Compound & Method & Remark & Threshold-voltage change (ΔVTH) [V] \\
\hline
a-SiO2/(Eu,Nd)Ox/a-HfO2 (Eu:Nd = 75:25 in the interlayer) & ML-r2SCAN & a learned potential made the glass; this method failed a lab check; the HfO2 is largely crystalline & -0.45 \\
a-SiO2/(Ge,W)Ox/a-HfO2 (Ge:W = 75:25 in the interlayer) & ML-r2SCAN & a learned potential made the glass; this method failed a lab check; the HfO2 is largely crystalline & -0.16 \\
amorphous SiO2/HfO2 with an oxide layer of Pa & ML-r2SCAN & a learned potential made the glass; this method failed a lab check; the HfO2 is largely crystalline & -0.21 \\
a-SiO2/(Ce,Y)Ox/a-HfO2 (Ce:Y = 75:25 in the interlayer) & ML-r2SCAN & a learned potential made the glass; this method failed a lab check; the HfO2 is largely crystalline & -0.46 \\
a-SiO2/(Ge,Sr)Ox/a-HfO2 (Ge:Sr = 50:50 in the interlayer) & ML-r2SCAN & a learned potential made the glass; this method failed a lab check; the HfO2 is largely crystalline & -0.63 \\
a-SiO2/(Tc,Zr)Ox/a-HfO2 (Tc:Zr = 50:50 in the interlayer) & ML-r2SCAN & a learned potential made the glass; this method failed a lab check; the HfO2 is largely crystalline & -0.20 \\
a-SiO2/(Sn,U)Ox/a-HfO2 (Sn:U = 75:25 in the interlayer) & ML-r2SCAN & a learned potential made the glass; this method failed a lab check; the HfO2 is largely crystalline & -0.07 \\
amorphous SiO2/HfO2 with an oxide layer of 75% Be and 25% Nb & ML-r2SCAN & a learned potential made the glass; this method failed a lab check; the HfO2 is largely crystalline & 0.09 \\
amorphous SiO2/HfO2 stack with a layer of phosphorus oxide & ML-r2SCAN & a learned potential made the glass; this method failed a lab check; the HfO2 is largely crystalline & -0.48 \\
a-SiO2/(Zr,Ac)Ox/a-HfO2 (Zr:Ac = 75:25 in the interlayer) & ML-r2SCAN & a learned potential made the glass; this method failed a lab check; the HfO2 is largely crystalline & -0.27 \\
amorphous SiO2/HfO2 with an oxide layer of 75% Mo and 25% Po & ML-r2SCAN & a learned potential made the glass; this method failed a lab check; the HfO2 is largely crystalline & -0.63 \\
amorphous SiO2/HfO2 with an oxide layer of Tl, at 10.9×10¹⁴ cations/cm² & ML-r2SCAN & a learned potential made the glass; this method failed a lab check; the HfO2 is largely crystalline & -1.16 \\
amorphous SiO2/HfO2 with an oxide layer of 75% Ta and 25% La & ML-r2SCAN & a learned potential made the glass; this method failed a lab check; the HfO2 is largely crystalline & -0.26 \\
a-SiO2/(Be,In)Ox/a-HfO2 (Be:In = 75:25 in the interlayer) & ML-r2SCAN & a learned potential made the glass; this method failed a lab check; the HfO2 is largely crystalline & 0.06 \\
a-SiO2/(Tl,Sc)Ox/a-HfO2 (Tl:Sc = 75:25 in the interlayer) & ML-r2SCAN & a learned potential made the glass; this method failed a lab check; the HfO2 is largely crystalline & -1.00 \\
a-SiO2/(Eu,Bi)Ox/a-HfO2 (Eu:Bi = 50:50 in the interlayer) & ML-r2SCAN & a learned potential made the glass; this method failed a lab check; the HfO2 is largely crystalline & -0.65 \\
amorphous SiO2/HfO2 with an oxide layer of 75% Lu and 25% Te & ML-r2SCAN & a learned potential made the glass; this method failed a lab check; the HfO2 is largely crystalline & -0.32 \\
amorphous SiO2/HfO2 with an oxide layer of 50% Gd and 50% La, at 10.9×10¹⁴ cations/cm² & ML-r2SCAN & a learned potential made the glass; this method failed a lab check; the HfO2 is largely crystalline & -0.56 \\
a-SiO2/(Th,Mg)Ox/a-HfO2 (Th:Mg = 75:25 in the interlayer) & ML-r2SCAN & a learned potential made the glass; this method failed a lab check; the HfO2 is largely crystalline & -0.39 \\
amorphous SiO2/HfO2 stack with an oxide layer whose cations are 50% aluminum and 50% lanthanum at a combined areal density of 3.6×10¹⁴ cm⁻² & ML-r2SCAN & a learned potential made the glass; this method failed a lab check; the HfO2 is largely crystalline & -0.35 \\
a-SiO2/(Be,Tm)Ox/a-HfO2 (Be:Tm = 50:50 in the interlayer) & ML-r2SCAN & a learned potential made the glass; this method failed a lab check; the HfO2 is largely crystalline & -0.13 \\
amorphous SiO2/HfO2 with an oxide layer of 75% Mg and 25% Te & ML-r2SCAN & a learned potential made the glass; this method failed a lab check; the HfO2 is largely crystalline & -0.40 \\
amorphous SiO2/HfO2 with an oxide layer of 50% Nd and 50% Ta & ML-r2SCAN & a learned potential made the glass; this method failed a lab check; the HfO2 is largely crystalline & -0.30 \\
a-SiO2/(Ca,Ge)Ox/a-HfO2 (Ca:Ge = 75:25 in the interlayer) & ML-r2SCAN & a learned potential made the glass; this method failed a lab check; the HfO2 is largely crystalline & -0.69 \\